# ML estimates for known or invented materials (not first-principles results)

ML-r²SCAN run on Mg7 O6 S1 [I4/mcm, no. 140] finished: V/N = 11 Å3/atom
ML-r2SCAN+rVV10 shifted to the HSE06 gap run on Ag1 Ca1 Se1 Te2 Y1 [Cmcm, no. 63] finished: optical anisotropy Δn (589 nm) = 0.13